Calculated results with some random noise added

Within approximate HSE06, Al_Ge-Li_i in α-germanium is found to have an association energy (positive = bound) for p-type limit, E_F = E_v of 0.4 eV.

Within approximate HSE06, N on C's site next to interstitial N in 4H-SiC (space group P63mc) (remark: N_i can rearrange into a lower defect) is found to have an association energy (positive = bound) for E_F = E_v + E_g/2 of 1 eV.